Output of a DFT surrogate for possibly hypothetical materials (not first-principles results)

* Hf0.92Mg0.08O1.06N0.57 glass: ML-r²SCAN (remark: a learned potential made the glass) static dielectric constant 22.9